Estimates from a network trained on simulations for possibly hypothetical materials:

ML-HSE run on TaCo(ON)6 (#194) finished: high-frequency dielectric constant = 2.82
ML-r²SCAN run on Ba2Si(BH4)2H6 (P1) finished: electronic contribution to the dielectric constant from r2SCAN = 2.96
ML-r²SCAN run on InGa2P3 (#44) finished: electronic contribution to the dielectric constant from r2SCAN = 9.4
ML-r²SCAN run on Cs2HgI3Br3 (#145) finished: electronic contribution to the dielectric constant from r2SCAN = 4.44
ML-r²SCAN and HSE06 run on Cs3YbV2O8 (#164) finished: high-frequency dielectric constant = 3.07
ML-HSE run on InWN3 (#40) finished: high-frequency dielectric constant = 5.95
ML-HSE run on BaMgI4 (Cmcm) finished: high-frequency dielectric constant = 3.66
ML-r²SCAN run on BaPr2PdO5 (#127) finished: high-frequency dielectric constant = 5.15